# Estimates from a network trained on simulations for possibly hypothetical materials (not calculations)

compound & space group & system & functional & migration energy barrier [eV] \\
\hline
Y$_{3}$ZnPoPbS$_{4}$ & P4$_{3}$2$_{1}$2 & yttrium vacancy hopping, ion charge: 2, path: the easiest & ML-r2SCAN+rVV10 on a learned potential's paths & 1.56 \\
ordered Ge$_{3}$Sb$_{1.5}$As$_{0.5}$ & Pm & antimony vacancy hopping, ion charge: 3, path: the easiest & ML-HSE06 on a learned potential's paths & 0.90 \\
RbGaO$_{2}$ & R$\bar{3}$m & rubidium diffusing interstitially, ion charge: 1, path: the easiest & ML-HSE06 on a learned potential's paths & 0.18 \\
Y$_{5}$P$_{3}$Se$_{2}$ & Pbcn & selenium diffusing interstitially, path: the easiest & ML-r2SCAN on a learned potential's paths & 0.82 \\
wurtz-stannite Cu$_{2}$MgSiS$_{4}$ & - & copper diffusing interstitially, ion charge: 1, path: the easiest & ML-HSE06 on a learned potential's paths & 0.17 \\
Sr$_{2}$AlSbO$_{6}$ & C2/m & strontium vacancy hopping, ion charge: 2, path: the easiest & ML-r2SCAN+U on a learned potential's paths & 3.62 \\
Ba$_{4}$FeGe$_{2}$O$_{10}$ & I4/mmm & barium vacancy hopping, ion charge: 2, path: the easiest & ML-r2SCAN+U on a learned potential's paths & 2.19 \\
ZrPd$_{2}$ & Cmcm & palladium diffusing interstitially, path: the easiest & ML-r2SCAN on a learned potential's paths & 0.42 \\
LaCdPSe & P3m1 & selenium diffusing interstitially, path: the easiest & ML-r2SCAN+rVV10 on a learned potential's paths & 0.55 \\
Sr2Bi2O5 & P21/c & Sr migration by the vacancy mechanism, charge: 2, path: the easiest & ML-r2SCAN on a learned potential's paths & 1.19 \\
Ba4HfS6 & R-3c & S migration by the vacancy mechanism, charge: -2, path: the easiest & ML-r2SCAN on a learned potential's paths & 1.10 \\
Fr$_{2}$NaCoCl$_{6}$ & Immm & sodium vacancy hopping, ion charge: 1, path: the easiest & ML-r2SCAN+U+rVV10 on a learned potential's paths & 1.15 \\
dialuminum monoxide & Pn$\bar{3}$m & aluminum vacancy hopping, ion charge: 1, path: the easiest & ML-r2SCAN on a learned potential's paths & 0.61 \\
Ga$_{4}$Mg$_{3}$As & P$\bar{4}$3m & gallium vacancy hopping, ion charge: 3, path: the easiest & ML-r2SCAN+rVV10 on a learned potential's paths & 0.38 \\
elemental rhodium & Fm$\bar{3}$m & rhodium vacancy hopping, path: the easiest & ML-r2SCAN on a learned potential's paths & 1.90 \\
C$_{10}$H$_{13}$BrO$_{4}$S & P$\bar{1}$ & oxygen vacancy hopping, ion charge: -2, path: the easiest & ML-r2SCAN on a learned potential's paths & 0.99 \\
Fe2Co7Ni & C2/m & Ni migration by the vacancy mechanism, path: the easiest & ML-r2SCAN on a learned potential's paths & 1.64 \\
Sr$_{5}$Ca$_{4}$MgTe$_{10}$ & R3m & magnesium diffusing interstitially, ion charge: 1, path: the easiest & ML-HSE06 on a learned potential's paths & 0.78 \\
Sr$_{3}$(BH$_{4}$)$_{3}$(BO$_{3}$) & P$\bar{1}$ & strontium vacancy hopping, ion charge: 2, path: the easiest & ML-HSE06 on a learned potential's paths & 1.46 \\
magnesium difluoride & P4$_{2}$/mnm & fluorine vacancy hopping, ion charge: -1, path: the easiest & ML-HSE06 on a learned potential's paths & 0.53 \\
barium lead oxide & Pm$\bar{3}$m & oxygen vacancy hopping, ion charge: -2, path: the easiest & ML-HSE06 on a learned potential's paths & 0.56 \\
LaNiGe & I4$_{1}$md & lanthanum vacancy hopping, path: the easiest & ML-r2SCAN on a learned potential's paths & 1.62 \\
Bi$_{2}$OSe$_{2}$ & P4/nmm & bismuth diffusing interstitially, ion charge: 3, path: the easiest & ML-HSE06 on a learned potential's paths & 0.84 \\
LuSb3O6 & Pc, #7 & Sb_{i} migration, ion charge: 3, path: the easiest & ML-r2SCAN on a learned potential's paths & 0.57 \\
ordered CaZr$_{0.5}$Ti$_{0.5}$O$_{3}$ & I4/mmm & oxygen vacancy hopping, ion charge: -2, path: the easiest & ML-HSE06 on a learned potential's paths & 0.55 \\
Cd3V2O8 & P21/c & Cd migration by the vacancy mechanism, charge: 2, path: the easiest & ML-r2SCAN on a learned potential's paths & 0.89 \\
Mg$_{7}$NiO$_{8}$ & P4/mmm & magnesium vacancy hopping, ion charge: 2, path: the easiest & ML-HSE06 on a learned potential's paths & 2.13 \\
manganese tetraboride & Pnnm & boron vacancy hopping, path: the easiest & ML-r2SCAN on a learned potential's paths & 1.15 \\
rhombohedral stannous telluride & - & tin vacancy hopping, ion charge: 2, path: the easiest & ML-r2SCAN+rVV10 on a learned potential's paths & 1.23 \\
Sb2TeS2 & Pnma & Te migration by the vacancy mechanism, charge: 1, path: the easiest & ML-r2SCAN on a learned potential's paths & 0.64 \\
YCr$_{2}$Se$_{4}$ & C2/c & selenium diffusing interstitially, path: the easiest & ML-HSE06 on a learned potential's paths & 0.47 \\
B1 beryllium monoxide & - & oxygen vacancy hopping, ion charge: -2, path: the easiest & ML-HSE06 on a learned potential's paths & 2.04 \\